Rough figures, taken from calculations and perturbed at random

Task: estimate the approximate HSE06 result for Sn on Si's site next to Sn on Si's site in diamond cubic Si (Fd-3m).
Answer: defect-pair binding energy for Sn_Si(0) + Sn_Si(0) → Sn_Si–Sn_Si(0) 0 eV